Estimated by a model fitted to DFT

hexagonal YSi2(11-20) grown on hexagonal Zr5Ge3(0001) / ML-r2SCAN+rVV10 / work of separation: 2.7 J/m²
cubic PrB6(111) grown on tetragonal PbClF(001) / ML-r2SCAN+rVV10 (remark: this method failed a lab check: work of separation) / work of separation: 0.4 J/m²
Fm-3m LaMg3(110) on Im-3 CoSb3(110) / ML-r2SCAN+rVV10 (remark: this method failed a lab check: work of separation) / work of separation: 2.1 J/m²
Fd-3m YRh2(110) on R-3m RbLuSe2(10-14) / ML-r2SCAN+rVV10 (remark: this method failed a lab check: work of separation) / work of separation: 1.3 J/m²
hexagonal La(0001) grown on orthorhombic WP2(021) / ML-r2SCAN+rVV10 / work of separation: 3.2 J/m²
monoclinic MoO2(010) grown on hexagonal Pd2Si(0001) / ML-r2SCAN+rVV10 / work of separation: 1.5 J/m²
orthorhombic Zn2SnO4(100) [spinel (110)] grown on cubic PbSe(110) / ML-r2SCAN+rVV10 / work of separation: 1.2 J/m²
P63/mmc Ti2GaC(0001) on P63/mmc Ti(0001) / ML-r2SCAN+rVV10 / work of separation: 4.4 J/m²
hexagonal V2GaC(10-10) grown on cubic Na(110) / ML-r2SCAN+rVV10 / work of separation: 0.9 J/m²
tetragonal TaO2(100) grown on rhombohedral TlBiTe2(0001) / ML-r2SCAN+rVV10 (remark: this method failed a lab check: work of separation) / work of separation: 0.3 J/m²
Fm-3m Cu(110) on I4/mmm WSi2(101) / ML-r2SCAN+rVV10 / work of separation: 3.2 J/m²
P-1 HfZrO4(001) [baddeleyite (001)] on Pna21 ZnSiN2(010) / ML-r2SCAN+rVV10 / work of separation: 3.2 J/m²
tetragonal Co2B(101) grown on TaN(10-10) [P-6m2] / ML-r2SCAN+rVV10 / work of separation: 2.2 J/m²
orthorhombic ZrSi(010) grown on cubic Co2MnSn(100) / ML-r2SCAN+rVV10 / work of separation: 4 J/m²
tetragonal Gd2BiO2(101) grown on orthorhombic NiSi(111) / ML-r2SCAN+rVV10 / work of separation: 1.7 J/m²
hexagonal AuSn(10-11) grown on trigonal BeF2(10-11) / ML-r2SCAN+rVV10 (remark: this method failed a lab check: work of separation) / work of separation: 0.5 J/m²